Surrogate-model predictions

Pnma ThSe2(101) on Fm-3m BaS(100) was studied in ML-estimated r²SCAN+rVV10, where its work of separation equals 0.33 J/m². ScPdSb(110) on a chromium disilicide (10$\bar{1}$0) substrate was studied in ML-estimated r²SCAN+rVV10, where its work of separation equals 3.03 J/m². Pm-3m KTaO3(110) on Pnma LaScO3(100) was studied in ML-estimated r²SCAN+rVV10, where its work of separation equals 2.87 J/m². tantalum tetratelluride (100) on a monoclinic hafnium oxide (11$\bar{1}$) substrate was studied in ML-estimated r²SCAN+rVV10 (remark: this method failed a lab check: work of separation), where its work of separation equals 0.44 J/m².